Estimated by a model fitted to DFT

## HfO2 (space group Pca21), Ba on Hf's site next to Lu on Hf's site
ML-HSE06 results
binding energy (positive if they attract) (Ba_Hf(-2) + Lu_Hf(-1) → Ba_Hf–Lu_Hf(-3)): -0.24 eV